Neural-network predictions (not simulated directly)

ML-HSE06 + spin-orbit coupling run on In0.75Ga0.25As/Hg0.5Cd0.5S0.625Se0.375 on InP(001) (remark: this method failed a lab check) finished: conduction band offset ΔE_c (positive if lower in In0.75Ga0.25As) = -0.31 eV
ML-HSE06 + spin-orbit coupling run on InAlP (56.25% In)/SiGe (34.375% Ge) heterojunction, strained to Si (001) (remark: this method failed a lab check) finished: conduction band offset ΔE_c (positive if lower in In0.5625Al0.4375P) = -0.12 eV
ML-r²SCAN with HSE06 band edges run on diamond(110)–Ta2Ni interface (remark: this method failed a lab check) finished: Schottky barrier height for electrons = 4.34 eV
ML-DFT (r2SCAN) run on Rb3Ge4 (space group Immm), (010) surface finished: work function Φ = 1.69 eV